Surrogate-model predictions

According to surrogate HSE06, a copper interstitial beside a Hf_Al substitution in alpha-Al2O3 [R-3c] (remark: shallow levels aren't counted) has a location of ε(+3/+2) above the valence band edge of 2.15 eV.
At the ML-estimated HSE06 level, a H atom at an interstitial site beside a Ti atom occupying a Hf site in monoclinic HfO2 (remark: shallow levels aren't counted) shows an energy of the 0/-2 transition above the valence band top of 4.39 eV.
According to ML-predicted HSE06, the F_O substitutional defect directly beside Li on the Ti sublattice in anatase TiO2 (remark: shallow levels aren't counted) has a thermodynamic charge transition level (0/-2) from the valence band of 1.45 eV.
According to surrogate HSE06, a single N vacancy as a nearest neighbour of the N monovacancy in wurtzite AlN (remark: shallow levels aren't counted) has a transition level for +3/+2 relative to the VBM of 0.57 eV.
According to ML-HSE06, the nearest-neighbour pair of the Co interstitial and Li occupying one Hf site in HfZrO4 [Pc] (an ordered alloy) (remark: shallow levels aren't counted) has a transition level above valence band (0/-1) of 2.29 eV.
At the ML-predicted HSE06 level, substitutional B on the Zn sublattice next to a Sn atom occupying a Zn site in zinc-blende ZnTe (remark: shallow levels aren't counted) shows a +1/-1 level relative to the VBM of 2.09 eV.
According to estimated HSE06, Si substituting for As beside substitutional Fe on the B sublattice in cubic BAs [F-43m] (remark: shallow levels aren't counted) has a ε(0/-2) referenced to the valence band edge of 1.38 eV.
At the ML-estimated HSE06 level, Si occupying one O site with one C atom in place of a host O atom as its nearest neighbour in α-quartz SiO2 (remark: shallow levels aren't counted) shows an energy of the -2/-4 transition above the valence band top of 7.53 eV.